A machine-learned model estimated all of the following values to approximate the stated functional; they are not calculations or measurements. Some random noise has been added.

The ML-DFT-HSE06 number for the pair binding energy for neutral defects (positive means attraction) of Li_In–Ca_In in InP is 0.2 eV.
Question: For a carbon–gold defect pair (C_N–Au_i) in zinc-blende boron nitride, what is the pair binding energy (energy released on pairing) for neutral defects in ML-DFT-HSE06? Answer: about 3.3 eV.
System: rhodium(111) on Ta-terminated tantalum nitride (0001) (tungsten carbide structure) with 1.2e15 atoms/cm² of S between them (remark: this method has passed no lab check, and failed one on pairs that react); functional: ML-r²SCAN+rVV10; film-substrate work of separation (including relaxation, with the impurity remaining on the surface where it is more stable): 1.35 J/m².
The binding energy (neutral pair from neutral constituents, energy released on pairing) for a Si atom occupying an Al lattice site adjacent to a La atom occupying an Al lattice site in zinc-blende AlAs (F-43m, cubic), according to ML-DFT-HSE06, is 0.3 eV.
We consider the Br–Pt complex (Br_Ge–Pt_i) in zincblende Si0.5Ge0.5 (an ordered alloy), for which the ML-DFT-HSE06 binding energy for neutral pair from neutral constituents (energy cost of separating the pair) is 2.1 eV.
Within ML-DFT-HSE06, the association energy for neutral defects (energy released on pairing) for the magnesium-zinc pair (Mg(Si)–Zn(i)) in zinc-blende Si0.5Ge0.5 (F-43m, an ordered alloy) comes to about 2.0 eV.
The value we adopt for the ML-DFT-r2SCAN dopant segregation energy (best interface site relative to the semiconductor interior, negative if the interface is preferred) of an extra Zn atom between lattice sites at the boundary between silicon(110) and a film of cobalt disilicide (fluorite type) (remark: an idealized interface) is -2.27 eV.
For an interface between YGa6 (relaxed from COD 1523759) and silicon(100) containing the C_Si substitutional defect (remark: an idealized interface), we find the ML-DFT-r2SCAN bulk-to-interface transfer energy (dopant energy at the best interface site minus that in the semiconductor) to be -0.20 eV.
Using ML-DFT-HSE06, we find that the binding energy Eb (energy released on pairing) for neutral defects for a Be dopant on a Ge site paired with a Pt dopant on a Si site in zinc-blende GeSi (F-43m, long-range-ordered alloy) is 0.6 eV.
Entry for an interface holding Si impurities at 2.3e14 cm⁻² between palladium(001) and hafnium oxide (-111) (baddeleyite structure) (remark: not checked against measurements): ML-DFT-r2SCAN work of separation = 0.9 J/m².
